Surrogate-model predictions

film of hexagonal LaCu2(10-10) on hexagonal MoTe2(0001) by ML-r²SCAN+rVV10 (remark: this method failed a lab check: work of separation) → ideal work of separation (W_sep) 1.03 J m-2
film of hexagonal Zr5Al3C(0001) on trigonal La2O2Se(0001) by ML-r²SCAN+rVV10 (remark: this method failed a lab check: work of separation) → ideal work of separation (W_sep) 1.58 J m-2
film of tetragonal Ti4O5(001) on monoclinic MoO2(010) by ML-r²SCAN+rVV10 → ideal work of separation (W_sep) 2.15 J m-2
film of L10 MnPt(101) on tetragonal CdAs2(110) by ML-r²SCAN+rVV10 (remark: this method failed a lab check: work of separation) → ideal work of separation (W_sep) 1.63 J m-2
film of WC-type ZrTe(10-11) on orthorhombic BaAu2P4(001) by ML-r²SCAN+rVV10 (remark: this method failed a lab check: work of separation) → ideal work of separation (W_sep) 2.52 J m-2
F-43m InAs(110) on I41/amd TiO2(101) by ML-r²SCAN+rVV10 → ideal work of separation (W_sep) 0.27 J m-2
film of trigonal CaCd2As2(0001) on cubic GaP(110) by ML-r²SCAN+rVV10 → ideal work of separation (W_sep) 0.7 J m-2
film of fluorite-type NiSi2(110) on cubic YB12(111) by ML-r²SCAN+rVV10 → ideal work of separation (W_sep) 3.04 J m-2